| crystal | symmetry | system | functional | remark | result |
|---|---|---|---|---|---|
| MnAs on a ZnO (0001) substrate | - | - | ML-r2SCAN with HSE06 band edges | this method failed a lab check | n-type Schottky barrier height 0.1 eV |
| Pm-3m HfIr3(100) on P42/mnm SnO2(110) | - | - | ML-r2SCAN+rVV10 | this method failed a lab check | work of separation 2.5 J m⁻² |
| C2/m NbAs2(20-1) on Pnma SrHfO3(010) | - | - | ML-r2SCAN+rVV10 with HSE06 band edges | this method failed a lab check | n-type Schottky barrier height 2.7 eV |
| a-Hf₃₀.₈Sr₆.₈O₅₀.₆N₁₁.₉ | - | - | ML-r2SCAN+rVV10 | a learned potential made the glass | formation energy per atom (E_form) -3.3 eV/atom |
| ScIr on a GaN (101̄0) substrate | - | - | ML-r2SCAN with HSE06 band edges | this method failed a lab check | n-type Schottky barrier height 0.6 eV |
| Y3Ti6Zn9Ga2Rh6 | Cmcm | - | ML-DFT-r2SCAN | - | heat of formation -0.6 eV/atom |
| NbFe₂Sr₃O₉ | P3̄m1, No. 164 | (0001) slab | ML-DFT-r2SCAN | - | workfunction 3.7 eV |
| WO₃ (001)–V (110) interface | - | - | ML-r2SCAN+rVV10 with HSE06 band edges | - | n-type Schottky barrier height 0.0 eV |